Surrogate-model predictions

Task: estimate the ML-estimated r²SCAN+rVV10 result for TiGa3(101)/Cu2HgSiS4(010) (remark: this method failed a lab check: work of separation).
Answer: ideal work of separation (W_sep) 1.1 J m-2

Task: estimate the ML-estimated r²SCAN+rVV10 result for Mo5Si3(100)/Sr2Si(100) (remark: this method failed a lab check: work of separation).
Answer: ideal work of separation (W_sep) 2.08 J m-2

Q: What does ML-estimated r²SCAN+rVV10 give for F-43m CuI(100) on Fm-3m SrSe(100)?
A: The ideal work of separation (W_sep) is 0.54 J m-2.

Task: estimate the ML-estimated r²SCAN+rVV10 result for Hf2Ge(101)/Pt(111).
Answer: ideal work of separation (W_sep) 5.17 J m-2

Task: estimate the ML-estimated r²SCAN+rVV10 result for cubic TaN(100)/HgPo(100).
Answer: ideal work of separation (W_sep) 2 J m-2

Task: estimate the ML-estimated r²SCAN+rVV10 result for the Ce(001)/Sr-ended orthorhombic perovskite-structured SrHfO3(101) interface (remark: this method failed a lab check: a work of adhesion's change between two substrates).
Answer: separation work 1.27 J m-2

Q: What does ML-estimated r²SCAN+rVV10 give for Cmcm V2B3(010) on Fm-3m Ag(111)?
A: The ideal work of separation (W_sep) is 2.85 J m-2.

Q: What does ML-estimated r²SCAN+rVV10 give for Pd(110)/AlTi4N3(0001)?
A: The ideal work of separation (W_sep) is 5.3 J m-2.

Task: estimate the ML-estimated r²SCAN+rVV10 result for cubic La(100)/Mo2B(001).
Answer: ideal work of separation (W_sep) 3.03 J m-2

Q: What does ML-estimated r²SCAN+rVV10 give for Fm-3m Cu(100) on Pm-3m HoHg(111)?
A: The ideal work of separation (W_sep) is 2.63 J m-2.

Task: estimate the ML-estimated r²SCAN+rVV10 result for Ag(100)/Sc2Si2O7(010) (remark: this method failed a lab check: work of separation).
Answer: ideal work of separation (W_sep) 0.77 J m-2

Task: estimate the ML-estimated r²SCAN+rVV10 result for P63/mmc Na3Sb(0001) on P-3c1 Mg4Nb2O9(0001).
Answer: ideal work of separation (W_sep) 1.47 J m-2

Q: What does ML-estimated r²SCAN+rVV10 give for Si(110)/CuGaTe2(110)?
A: The ideal work of separation (W_sep) is 1.24 J m-2.

Q: What does ML-estimated r²SCAN+rVV10 give for TiAl3(101)/RuTe2(100) (remark: this method failed a lab check: work of separation)?
A: The ideal work of separation (W_sep) is 2.25 J m-2.

Q: What does ML-estimated r²SCAN+rVV10 give for YCu5(10-10)/YNi2(100)?
A: The ideal work of separation (W_sep) is 3 J m-2.

Task: estimate the ML-estimated r²SCAN+rVV10 result for Li2PdO2(011)/RbN3(101).
Answer: ideal work of separation (W_sep) 0.41 J m-2

Q: What does ML-estimated r²SCAN+rVV10 give for SrAg5(10-10)/CuBS2(101) (remark: this method failed a lab check: work of separation)?
A: The ideal work of separation (W_sep) is 1.74 J m-2.

Task: estimate the ML-estimated r²SCAN+rVV10 result for Li(110)/ZnSnO3(11-20) (remark: this method failed a lab check: work of separation).
Answer: ideal work of separation (W_sep) 3.04 J m-2

Task: estimate the ML-estimated r²SCAN+rVV10 result for FePt(001)/SrAgP(10-10) (remark: this method failed a lab check: work of separation).
Answer: ideal work of separation (W_sep) 2.3 J m-2

Q: What does ML-estimated r²SCAN+rVV10 give for R-3m RbTmO2(10-14) on P63/mmc MoSe2(0001)?
A: The ideal work of separation (W_sep) is 0.39 J m-2.

Task: estimate the ML-estimated r²SCAN+rVV10 result for V2AlC(0001)/Ag3PS4(010) (remark: this method failed a lab check: work of separation).
Answer: ideal work of separation (W_sep) 2.93 J m-2

Q: What does ML-estimated r²SCAN+rVV10 give for Pb(111)/V3Sn(111)?
A: The ideal work of separation (W_sep) is 2.28 J m-2.

Q: What does ML-estimated r²SCAN+rVV10 give for C2/m Ni3Sn4(001) on Pm-3m Ni3Si(111)?
A: The ideal work of separation (W_sep) is 2.9 J m-2.

Q: What does ML-estimated r²SCAN+rVV10 give for TaIr3(100)/KZnF3(110) (remark: this method failed a lab check: work of separation)?
A: The ideal work of separation (W_sep) is 1.86 J m-2.

Q: What does ML-estimated r²SCAN+rVV10 give for Zr3Te(110)/LaLuO3(100) (remark: this method failed a lab check: work of separation)?
A: The ideal work of separation (W_sep) is 2.07 J m-2.

Task: estimate the ML-estimated r²SCAN+rVV10 result for Ni2Ge(001)/Cu(100).
Answer: ideal work of separation (W_sep) 3.7 J m-2

Q: What does ML-estimated r²SCAN+rVV10 give for Pm-3m LuPd(111) on P63/mmc ScTe(10-10)?
A: The ideal work of separation (W_sep) is 1.08 J m-2.

Task: estimate the ML-estimated r²SCAN+rVV10 result for LaZn(110)/PbClF(001) (remark: this method failed a lab check: work of separation).
Answer: ideal work of separation (W_sep) 0.92 J m-2

Q: What does ML-estimated r²SCAN+rVV10 give for SrNb4O6(001)/MgI2(01-11) (remark: this method failed a lab check: work of separation)?
A: The ideal work of separation (W_sep) is 0.86 J m-2.

Q: What does ML-estimated r²SCAN+rVV10 give for MgCu2(110)/Mo3Al2C(110)?
A: The ideal work of separation (W_sep) is 3.68 J m-2.

Q: What does ML-estimated r²SCAN+rVV10 give for F-43m Li2AgSb(110) on Fm-3m PbTe(110)?
A: The ideal work of separation (W_sep) is 0.98 J m-2.

Task: estimate the ML-estimated r²SCAN+rVV10 result for Mo3B2(201)/Rb2P3(111) (remark: this method failed a lab check: work of separation).
Answer: ideal work of separation (W_sep) 1.35 J m-2